Surrogate-model predictions for possibly hypothetical materials (not first-principles results)

With ML-r²SCAN+rVV10, we obtain for an Os(0001) coating on CoSi2(110) (remark: this method failed a lab check) an ideal work of separation of 4.8 J/m2.

Calculations on a Cu(001) coating on ScPO4(100) with ML-r²SCAN+rVV10 (remark: this method failed a lab check) yield an ideal work of separation of 0.7 J/m2.

With ML-r²SCAN+rVV10, we obtain for a Pd(001) coating on C54-type TiSi2(001) (remark: this method failed a lab check) an ideal work of separation of 4.8 J/m2.

Calculations on a Sn(100) coating on NbN(110) with ML-r²SCAN+rVV10 (remark: this method failed a lab check) yield an ideal work of separation of 2.0 J/m2.